{"compound": "Ni2RuPd", "space_group": "P4/mmm", "method": "ML-r²SCAN", "resistivity times mean free path [×10⁻¹⁶ Ω m²]": 7}
{"compound": "Ba2Cu17", "space_group": "P31m", "method": "ML-r²SCAN", "resistivity times mean free path [×10⁻¹⁶ Ω m²]": 19}